{"compound": "orthorhombic Ho2CO4S", "space_group": "Pbcm, orthorhombic", "method": "ML-DFT (r2SCAN)", "remark": "without LO-TO splitting", "highest zone-center phonon [cm-1]": 1616}
{"compound": "BL AuAgI4", "method": "ML-r²SCAN+rVV10", "remark": "this method failed a lab check", "work of separation [J/m²]": 0.26}
{"compound": "monoclinic Zn3SeS2", "space_group": "Cc, monoclinic", "system": "gallium interstitial (Ga_i), at the allowed chemical potentials that minimize its formation energy", "method": "ML-r²SCAN with HSE06 band edges", "remark": "further charges may be stable", "formation energy with Fermi level in mid gap [eV]": 2.7}
{"compound": "In0.0625Al0.25Ga0.6875N/AlxGa1−xN (x = 0.6875) (substrate: GaN(10−10))", "method": "ML-HSE06 with spin–orbit coupling", "remark": "this method failed a lab check", "hole barrier from the first layer into the second [eV]": 0.3}
{"compound": "tetragonal Be2AlO4", "space_group": "P4122, tetragonal", "method": "ML-r²SCAN+U", "hole mass [m_e]": 4}
{"compound": "triclinic Zn16CuSi15O48", "space_group": "P1, triclinic", "method": "ML-hybrid DFT (HSE06)", "predicted band gap [eV]": 2.3}
{"compound": "Bi impurity in W at T = 550 K", "method": "ML-DFT (r2SCAN)", "free energy of segregation to grain boundaries [eV]": -2.3}
{"compound": "monolayer BiOBr on Cu3Au(111)", "method": "ML-r²SCAN+rVV10 with HSE06 band edges", "remark": "this method failed a lab check", "electron barrier [eV]": -0.3}
{"compound": "orthorhombic KSr2PaO5", "space_group": "Immm, orthorhombic", "method": "ML-hybrid DFT (HSE06)", "predicted band gap [eV]": 5.0}
{"compound": "tetragonal Mg4AgAu3", "space_group": "I422, tetragonal", "system": "(Mg_Ag + Ag_Mg) defect complex, charge: 0", "method": "ML-DFT (r2SCAN)", "energy to exchange two nearby atoms [eV]": 0.2}
{"compound": "orthorhombic ZnSnSbP", "space_group": "I212121, orthorhombic", "system": "vacant phosphorus site (VP)", "method": "ML-hybrid DFT (HSE06)", "remark": "further charges may be stable", "transition level above valence band (+1/0) [eV]": 0.2}
{"compound": "P42/mnm MgF2(100) on a Fm-3m TiC(100) substrate, coincidence cell 2", "method": "ML-r²SCAN+rVV10", "remark": "this method failed a lab check", "work of separation [J/m²]": 0.6}